Approximate values from a learned model for real and hypothetical materials (not simulated directly)

With ML-r2SCAN, we obtain for amorphous Co37Zn54Zr9 (remark: a learned potential made the glass) a formation energy of 0.03 eV/atom.

With ML-r2SCAN+rVV10, we obtain for amorphous Sc0.66Ta0.34O1.84 (remark: a learned potential made the glass) a Young's modulus of 125 GPa.